# ML estimates for possibly hypothetical materials

Within ML-r2SCAN meta-GGA, Y2ZnSiAg4Au4 [P63/mmc] is found to have a G-modulus of 26.3 GPa. Y2Zr24O51 [Pmm2] was studied in ML-r2SCAN meta-GGA, where its G-modulus equals 81 GPa. Rh2Ag3Zn3Ba2F19 [Cmc2_1, No. 36] was studied in ML-r2SCAN meta-GGA, where its G-modulus equals 21.4 GPa. La(OH)3 [P-1] was studied in ML-r2SCAN meta-GGA, where its G-modulus equals 23.1 GPa. AlAu5Mg2 [Pnma, No. 62] was studied in ML-r2SCAN meta-GGA, where its G-modulus equals 27.1 GPa. Within ML-r2SCAN meta-GGA, ordered Mg0.5Zn0.5Al7 [Amm2, No. 38] is found to have a G-modulus of 32.5 GPa. InLaMgO4 [Pca2_1, No. 29] was studied in ML-r2SCAN meta-GGA, where its G-modulus equals 65 GPa. Ga3PtO5 [C2/m, No. 12] was studied in ML-r²SCAN+U+rVV10, where its G-modulus equals 65 GPa. Within ML-r2SCAN meta-GGA, RhLaCa2Ba [P4/mmm, No. 123] is found to have a G-modulus of 15.7 GPa. (O2)PtF6 [R-3] was studied in ML-r²SCAN+rVV10, where its G-modulus equals 8.0 GPa. Within ML-r²SCAN+rVV10, SnBaAs2 [I4/mcm, No. 140] is found to have a G-modulus of 26.6 GPa. Zn8Pt2Mn [Immm, No. 71] was studied in ML-r2SCAN meta-GGA, where its G-modulus equals 40.8 GPa. Within ML-r²SCAN+rVV10, Zr3Bi2Te [Cmcm] is found to have a G-modulus of 53 GPa. Within ML-r2SCAN meta-GGA, YZr4B3 [P6_3/mmc, No. 194] is found to have a G-modulus of 65 GPa. Within ML-r2SCAN meta-GGA, Pd5Pt2Zn3 [C2/m] is found to have a G-modulus of 53 GPa. PdTeSe [P-3m1, No. 164] was studied in ML-r²SCAN+rVV10, where its G-modulus equals 24.0 GPa. NaBO2 [C2/m] was studied in ML-r2SCAN meta-GGA, where its G-modulus equals 22.8 GPa. Within ML-r2SCAN meta-GGA, ZnCa3N [Pm-3m, No. 221] is found to have a G-modulus of 34.6 GPa. Ga5Ti3Ba [Pmma, No. 51] was studied in ML-r2SCAN meta-GGA, where its G-modulus equals 44.4 GPa. Within ML-r2SCAN meta-GGA, Ga2Fe21B6 [Fm-3m, No. 225] is found to have a G-modulus of 76 GPa. Fe2Mn2Ca6O13 [P4/mmm, No. 123] was studied in ML-r2SCAN meta-GGA, where its G-modulus equals 84 GPa. CsAsTe2 [C2/c, No. 15] was studied in ML-r²SCAN+rVV10, where its G-modulus equals 5.0 GPa. Sn2Mn3Ge [P6/mmm, No. 191] was studied in ML-r2SCAN meta-GGA, where its G-modulus equals 54 GPa. Within ML-r2SCAN meta-GGA, MgGa5Al [P4/mmm] is found to have a G-modulus of 12.1 GPa. Within ML-r2SCAN meta-GGA, AuNb2Ge2Sb2 [P-4m2, No. 115] is found to have a G-modulus of 56 GPa. Within ML-r2SCAN meta-GGA, ordered MgSc1.5Al1.5GeN5 [P3m1, No. 156] is found to have a G-modulus of 108 GPa. Within ML-r2SCAN meta-GGA, Co4Ni3 [C2/m] is found to have a G-modulus of 99 GPa. Within ML-r2SCAN meta-GGA, AgHfB [Cmcm, No. 63] is found to have a G-modulus of 97 GPa. PoSb2PdRu [P-3m1, No. 164] was studied in ML-r²SCAN+rVV10, where its G-modulus equals 35.1 GPa. Within ML-r2SCAN meta-GGA, Al3Ga3Cu2Pd [P4/nmm] is found to have a G-modulus of 43.4 GPa. NiZnGe [P63/mmc] was studied in ML-r2SCAN meta-GGA, where its G-modulus equals 36.8 GPa. Within ML-r²SCAN+rVV10, Co4FeTb2 [Ibam, No. 72] is found to have a G-modulus of 37.3 GPa.